# Approximate values from a learned model for known or invented materials (not first-principles results)

Compound, Space group, Case, Functional, Remark, Result
interface between Cu3Au (111) and LiF (110) (rock salt type), -, -, ML-r2SCAN+rVV10, this method failed a lab check, separation work 0.54 J/m²
trigonal Nb2NiSe4 (niobium nickel selenide), P-3m1, -, ML-DFT-HSE06, -, estimated energy band gap 0.00 eV
ZrHf5N4, C2/m, (100) surface, ML-RPBE, -, energy of hydrogen adsorption with the revised Perdew–Burke–Ernzerhof (RPBE) functional -0.80 eV
monoclinic LaS2 (lanthanum sulfide), P2_1/c, at a temperature of 300 K, ML-r2SCAN+rVV10, -, phonon thermal conductivity of the isotopically pure crystal 3.16 W m⁻¹ K⁻¹
orthorhombic Ca-Zn-In compound Ca6Zn2In(001) surface, Immm, -, ML-DFT-r2SCAN, -, γ_surf 0.60 J/m²
film of C49 ZrSi2 (010) on cubic Mo3Ga (100), -, -, ML-r2SCAN+rVV10, this method failed a lab check, ideal work of separation (W_sep) 4.43 J/m²
trigonal NiO6Sb3, P-3, -, ML-DFT-HSE06, -, estimated energy band gap 2.49 eV
glassy Hf0.9Lu0.1O1.95, -, -, ML-r2SCAN+rVV10, a learned potential made the glass, formation energy E_f -3.74 eV/atom
monoclinic CaZn3O4 (calcium zinc oxide), Cm, substitutional aluminum impurity at the zinc site, ML-r2SCAN with HSE06 band edges, further charges may be stable, ε(1+/0) − E_v 2.97 eV
TaC (100)/1L-WSi2N4 junction, -, -, ML-r2SCAN+rVV10, -, unrelaxed work of separation W_sep 0.44 J/m²
amorphous La94Ti6 oxynitride with 50% N, -, -, ML-r2SCAN+rVV10, a learned potential made the glass, Young's modulus 67 GPa
glassy Ge0.16As0.18Sb0.2Te0.13Se0.33, -, -, ML-r2SCAN+D3, a learned potential made the glass, energy of formation -0.04 eV/atom